ML-r²SCAN+U gives MnTaO4 (space group No. 12) a Θ_D of 434 K.

ML-HSE06 gives Mg3TiAl8Si2O7 (space group No. 2) a cell volume per atom of 13.0 Å^3/atom.